Output of a DFT surrogate for known or invented materials (not first-principles results).

ML-DFT (r2SCAN) gives Co₂Ni₈Ge in C2/m an imaginary part of the dielectric function at 633 nm of 23.8. ML-DFT (r2SCAN) predicts that MgBeAs in P4/nmm has a real part of the relative permittivity at 633 nm of 11.8. ML-hybrid DFT (HSE06) gives an Asᵢ center in ordered Ga₀.₈₇₅Al₀.₁₂₅As in F4̄3m (remark: further charges may be stable) a transition level ε(+/0) measured down from the CBM of 0.84 eV. ML-r2SCAN+rVV10 predicts that Fr₂AuN₂ in Cmcm has a volume of 29.6 A^3/atom. ML-DFT (r2SCAN) gives Mg8BeHg7S14O2 in P-4m2 an electron polaron binding energy Ep of 33 meV. ML-r2SCAN+rVV10 gives Ra₄GeTe₂ in I4̄2d a longitudinal sound velocity vL of 2.64 km s⁻¹. ML-r2SCAN+rVV10 with HSE06 band edges predicts that Fm-3m LiI(110) on R-3c Al2O3(01-12) has a conduction-band edge of LiI above that of Al₂O₃ of -0.73 eV. ML-r2SCAN+rVV10 gives MgGeSb2 in I-42d (at 300 K) a four-phonon percentage of the total scattering rate of heat-carrying phonons of 16.7. ML-r2SCAN+U predicts that ZnFeSn₂O₆ in Pca2₁ has a width of the largest phonon bandgap of 8 cm^-1. ML-r2SCAN+rVV10 gives Eu4SiGeS8 in P21/m an energy offset ΔE to the next same-spin valence band of 0.000 eV. ML-DFT (r2SCAN) gives a Vac_O⁰ center in GdIn₅(BO₃)₆ in P3̄ a change in total supercell magnetisation on introducing a vacancy of 0.001 μB. ML-hybrid DFT (HSE06) predicts that Tl₄Sn₂B₄Se₉O₃ in R3̄m has an estimated SOC-corrected minimum direct gap of 1.63 eV. ML-r2SCAN+U predicts that Sm₃ZnCo₁₅Cu₉O₄₀ in Pc has a lattice contribution to the permittivity ε_latt of 5.7. ML-r2SCAN+rVV10 predicts that CsErSe₂ in R3̄m has a longitudinal sound velocity vL of 3.55 km s⁻¹. ML-r2SCAN+rVV10, against HSE06's band edges gives an As_Se center in Ag₂MgGeSe₄ in I4̄ a depth of the defect's deepest level from the nearer band edge of 0.64 eV. ML-DFT (r2SCAN) predicts that RaSbAsO₆ in P312 (at 300 K) has a coherences' conductivity κC as a percentage of total lattice thermal conductivity of 1.8.